Machine-learned estimates follow: all values approximate what the named method would give, and none is a calculation or measurement. Some random noise has been added.

Here the complex binding energy (neutral defects, positive means attraction) for the Zr_i–Ti_i center in C (Fd-3m) is given by ML-estimated HSE06 as 5.7 eV.
In this work, the binding energy (positive if they attract) (between neutral defects) for the (O_{Se} + Cr_{i}) complex in zinc-blende ZnSe (F-43m) at the ML-estimated HSE06 level is 1.2 eV.
ML-estimated HSE06 predicts the complex binding energy (positive = bound) for neutral defects for the (H_{N} + C_{i}) complex in cubic BN (No. 216) to be 7.09 eV.
Turning to the defect in α-Ge made by adding interstitial B to a single BiV defect, the ML-estimated HSE06 sequential binding energy (energy with which the preformed neutral cluster holds one further neutral interstitial) amounts to about 4.6 eV.
If you need the film-substrate work of separation (including relaxation, with the impurity remaining on the surface where it is more stable) for the Tl(0001)/ZrC(001) interface with Al at 1/2 monolayer coverage (remark: not checked against measurements), ML-estimated r2SCAN gives 1.16 J/m2.
Question: For Mo at an interstitial site at the Ru (hcp)/Si(110) interface (remark: an idealized interface), what is the dopant segregation energy in ML-estimated r2SCAN? Answer: about -2.9 eV.
ML-estimated HSE06 complex binding energy (neutral defects, positive if bound) for the Be_La-Se_O complex in rhombohedral lanthanum aluminium oxide (No. 167): about 2.35 eV.
Checked the ML-estimated HSE06 E_bind for neutral defects (isolated defects minus complex) for a vacancy of Si next to interstitial Na in HfSiO4 (I41/amd) and got about 6.80 eV.
ML-estimated HSE06 | substitutional Be next to Nb at an interstitial site (Be<sub>Ge</sub>–Nb<sub>i</sub>) in α-Ge | E<sub>bind</sub> (neutral pair from neutral constituents, > 0 is attractive) | about 2.0 eV
[ML-estimated HSE06] The binding energy (positive if they attract) (between neutral defects) for a defect pair of a Pd atom occupying an In lattice site and a Cu interstitial (Pd_In–Cu_i) in CuAu-type In0.5Ga0.5As (atomically ordered alloy) is about 0.7 eV.
This section concerns a substitutional S impurity at the O site neighboring an Ag interstitial defect in bixbyite indium oxide (No. 206), whose binding energy for neutral defects (isolated defects minus complex) in ML-estimated HSE06 is 0.0 eV.
If you need the best-site segregation energy for an extra Hf atom between lattice sites located at the Si(111)/Li boundary (remark: an idealized interface), ML-estimated r2SCAN gives -0.6 eV.
